# A fitted model's guesses (not first-principles results)

At the ML-r2SCAN+rVV10 level, NaNdTe2 (R-3m) shows a transverse sound velocity of 1.9 km s⁻¹.
According to ML-r2SCAN, hexagonal H3O9P3Rh2 (P63/m, No. 176) has a transverse sound velocity of 2.6 km s⁻¹.
According to ML-r2SCAN+rVV10, Fr2PdI2Br4 (I4/mmm) has a transverse sound velocity of 1.2 km s⁻¹.
According to ML-r2SCAN, monoclinic potassium chromium selenide KCr5Se8 (C2/m, No. 12) has a transverse sound velocity of 2.4 km s⁻¹.